# Surrogate-model predictions for materials that may not exist

When a Ga-on-Sn antisite (GaSn) in SnGa₄Se₇ (Pc, #7) is calculated with ML-hybrid DFT (HSE06) (remark: further charges may be stable), the transition level ε(+1/0) measured down from the CBM is 1.45 eV.
We ran ML-DFT (r2SCAN) on AuAgGaAl (I4̄m2, #119) and found that its imaginary part of the dielectric constant due to interband transitions at 1.5 eV is 36.4.
When Ga₂Al₈LaBa₃Ge₆ (P4̄m2, #115) is calculated with ML-DFT (r2SCAN), the imaginary part of the dielectric constant due to interband transitions at 1 eV is 31.3.
When WVCuO₆ (R3, #146) is calculated with ML-r2SCAN+U, the largest sphere-integrated spin magnetic moment is 0.68 μ_B.
When PbAs₂Te₄ (Pmn2₁, #31) is calculated with ML-rev-vdW-DF2, the volume per atom is 30.9 A^3/atom.
We ran ML-r2SCAN+rVV10 on Sr₃As₄ (Fdd2, #43) and found that its gap to the next-higher conduction band is 0.07 eV.
We ran ML-DFT (r2SCAN) on MnNb5C4 (C2/m) and found that its volumetric mass density is 7.48 g/cm³.
When Li₅NI₂ (P4/mbm, #127) is calculated with ML-DFT (r2SCAN), the normal-incidence reflectance below the band gap is 0.117.
When LaSe₃ (Pc, #7) (temp. 300 K) is calculated with ML-r2SCAN+rVV10, the specific-heat-weighted anharmonic phonon linewidth in percent of frequency is 2.60.
When VLi₆NaO₆ (R3̄m, #166) is calculated with ML-DFT (r2SCAN), the electron effective mass mn* (density of states) is 9.6 m_0.
When IrSnSr₂Se₆ (P2₁/c, #14) is calculated with ML-DFT (r2SCAN), the vibrational contribution to the free energy at 298 K is -43 meV per atom.
We ran ML-hybrid DFT (HSE06) on the NbZr₂GaO₈(1 1 0) surface (I4̄2m, #121) (from the bulk band edges) and found that its conduction band minimum below the vacuum level is 3.28 eV.
When Y₈Si₃Te₄S (R3̄m, #166) is calculated with ML-r2SCAN+rVV10, the imaginary part of the dielectric constant due to interband transitions at 0.75 eV is 1.24.
When Cu₃Ba₃Sb₈ (Pm3̄m, #221) is calculated with ML-DFT (r2SCAN), the imaginary part of the dielectric constant due to interband transitions at 1.25 eV is 23.2.
We ran ML-DFT (r2SCAN) on SrAcSi (P4/nmm, #129) and found that its net magnetic moment μ is 0.101 μ_B/atom.
When HfMnTeO₆ (P3̄1c, #163) (temp. 300 K) is calculated with ML-r2SCAN+U, the phonon thermal conductivity parallel to c is 3.44 W/(m·K).
We ran ML-DFT (r2SCAN) on Pt₂La₃Sb₃ (Pmn2₁, #31) and found that its maximum Drude plasma frequency is 1.17 eV.
When a SiC(100) (F4̄3m)/hexagonal MoS₂(0001) stack is calculated with ML-r2SCAN+rVV10, the interfacial dipole shift is 0.68 eV.
We ran ML-DFT (r2SCAN) on Zn₅Pd₄Ti (Amm2, #38) and found that its imaginary part of the dielectric constant due to interband transitions at 0.75 eV is 57.
We ran ML-r2SCAN with spin–orbit coupling on Li₂BaMgP₂O₈ (P3̄, #147) and found that its spin-splitting energy ΔE (VB) is 0.00 meV.
We ran ML-DFT (r2SCAN) on Al2TeO6 (Cmme) and found that its universal elastic anisotropy index is 0.73.
When the scheelite-type LiYF₄(101)/Ag(111) interface is calculated with ML-r2SCAN+rVV10, the interfacial spacing d is 2.35 Å.
When Mo₂LuFrO₈ (P2/c, #13) is calculated with ML-r2SCAN+U, the estimated min. direct gap is 3.83 eV.
We ran ML-DFT (r2SCAN) on Ni₄Cr (Immm, #71) and found that its magnetic polarization J is 0.160 T.